compound & space group & method & ratio of absorption cross-section to particle volume for a small sphere suspended in water at wavelengths of 400 to 700 nm [μm²/μm³] \\
\hline
VTiCo4 & P6/mmm & ML-r²SCAN & 7.95 \\
PdAu$_{4}$Zn$_{5}$ & P4/mmm & ML-r²SCAN & 23.5 \\
SrHf$_{2}$Au$_{2}$ & P4/mmm & ML-r²SCAN & 20.5 \\
Y$_{3}$Au$_{7}$Ga$_{4}$ & C2/m & ML-r²SCAN & 18.7 \\
Si$_{2}$CrNb$_{3}$Ga$_{2}$ & Pn$\bar{3}$m & ML-r²SCAN & 11.3 \\
La$_{12}$Ga$_{3}$GeS$_{2}$N$_{2}$ & Cm & ML-r²SCAN & 22.3 \\
FeNi7Ru7PtRh16 & P3m1 & ML-r²SCAN & 7.19 \\
La21Zn2Ag6Pd4 & Imm2 & ML-r²SCAN & 23.8 \\
La3Fe3Si2 & Cmcm & ML-r²SCAN & 15.7 \\
SrBi(CoO$_{3}$)$_{2}$ & Cm & ML-r²SCAN & 11.8 \\
Cu$_{3}$ScS$_{4}$ & P$\bar{4}$3m & ML-r²SCAN & 3.51 \\
Zr$_{5}$TaRu$_{4}$ & P4/mmm & ML-r²SCAN & 11.7 \\